{"formula": "tetragonal Ba2CaAu2", "sg": "#127", "xc": "ML-r²SCAN", "bulk modulus [GPa]": 30.4}
{"formula": "monoclinic Zn2WO4", "sg": "#15", "case": "oxygen-site chlorine (Cl(O))", "xc": "ML-r2SCAN with HSE06 band edges", "remark": "further charges may be stable", "transition level above valence band (+1/0) [eV]": 0.72}
{"formula": "Si (001) with a MgGa2 overlayer, with interfacial Zn", "xc": "ML-r2SCAN with HSE06 band edges", "remark": "this method failed a lab check", "electron barrier [eV]": 0.39}
{"formula": "WTc3", "sg": "P4/mmm", "xc": "ML-PBEsol + SOC", "resistivity at 300 K [μΩ cm]": 17.5}
{"formula": "orthorhombic LiMg6V2Pd2N4", "sg": "#71", "xc": "ML-r²SCAN", "plasma frequency [eV]": 3.37}
{"formula": "face-centered cubic strontium", "case": "single gold impurity atom", "xc": "ML-r²SCAN", "heat of solution from its element [eV]": -0.77}
{"formula": "amorphous Be0.6La0.4O0.87N0.22 on GaN", "xc": "ML-r2SCAN with hybrid band edges", "remark": "a learned potential made the glass; this method failed a lab check", "electron barrier [eV]": 1.48}
{"formula": "amorphous La44Ta33Ge23 oxide", "xc": "ML-r2SCAN+rVV10", "remark": "a learned potential made the glass", "density [g/cm³]": 6.54}
{"formula": "triclinic RbKSnSe2S", "sg": "#2", "case": "absolute temperature 300 K", "xc": "ML-r2SCAN+rVV10", "isotopically pure lattice thermal conductivity [W/(m K)]": 0.48}
{"formula": "rhombohedral Ni3(AsO4)2 (nickel arsenate)", "sg": "#166", "xc": "ML-r2SCAN+U", "bulk modulus [GPa]": 148}
{"formula": "Ni (001) coating on ZnO (10−10)", "xc": "ML-r2SCAN+rVV10", "remark": "this method failed a lab check", "work of separation [J/m²]": 2.15}
{"formula": "amorphous Si42Y40La18 oxynitride with 17% N", "xc": "an ML model of a learned potential", "density [g/cm³]": 4.52}